Predictions of a model fitted to DFT for possibly hypothetical materials (not simulated directly):

compound & functional & remark & electron barrier [eV] \\
\hline
Pt3Ge(112) [I4/mcm] on iron diphosphide (101) [Pnnm] & ML-r2SCAN+rVV10 with HSE06 band edges & this method failed a lab check & 0.8 \\
titanium ditelluride (0001) [P-3m1] on Bi2Se3O10(110) [C2/c] & ML-r2SCAN+rVV10 with HSE06 band edges & this method failed a lab check & 1.8 \\